Predictions of a model fitted to DFT for known or invented materials.

At the ML-r2SCAN level, Tl₂Te₃O₇ [P1̄] shows a r2SCAN gap without the coupling of 3.02 eV. According to ML-r²SCAN+rVV10, C₃₀H₄₀CoAu₆ [P1̄] has a volume of 9.32 Å³ per atom.